Estimates, from a fitted model

# ML-estimated workfunction [eV]; ML-estimated polycrystalline bulk modulus [GPa]
Ag2K3 = 2.28 11
BaFe1.77Co0.23As2 = 3.16 69
Ce0.32Sr0.68B6 = 2.55 160
Rh0.98Cr0.02Sb2 = 4.73 120
Ba2O = 2.34 16
La0.39Sr0.61B6 = 2.56 170
S0.97Se0.03 = 5.16 10
HoFe0.0276Ni0.8924Sb = 3.69 100
BaCuSe0.4O0.6F = 4.60 67
La0.74Sr0.26MnO3 = 4.66 150
Cu3InS3 = 4.80 63
tetragonal Mn2Sb0.88Bi0.12 [P4/nmm] = 4.22 54
La0.33Sr0.67B6 = 2.56 170
CsOs2P2 = 1.29 59
C9Cr4Ti3Yb4 = 2.80 160
Ca0.8Cu6La0.2 = 3.41 100
AsCrS4 = 4.91 25
As2B2Ge3P2 = 4.90 68
La0.11Sr0.89B6 = 2.93 160
bismuth selenochloride (BiSeCl) = 5.16 30
Ba4Sn3O10 = 4.46 140
CCuNO = 5.28 16
CuPCCl = 5.09 29
As2BiCuSe6 = 5.30 33